Learned estimates of DFT results for known or invented materials (not simulated directly):

When amorphous Ca63B15H22 (at.%, 2.307 g/cm3) is calculated with ML-r²SCAN+rVV10 (remark: a learned potential made the glass), the energy of formation from the elements is -0.14 eV atom⁻¹.

We ran ML-r²SCAN+rVV10 on amorphous Si54Li28Co18 oxide (remark: a learned potential made the glass) and found that its energy of formation from the elements is -2.71 eV atom⁻¹.

When amorphous La2O3–Al2O3–Ta2O5 (41 mol% La2O3, 40 mol% Al2O3, 19 mol% Ta2O5) is calculated with ML-r²SCAN+rVV10 (remark: a learned potential made the glass), the energy of formation from the elements is -3.45 eV atom⁻¹.

When amorphous Ta94Mg6 oxide is calculated with ML-r²SCAN+rVV10 (remark: a learned potential made the glass), the energy of formation from the elements is -3.03 eV atom⁻¹.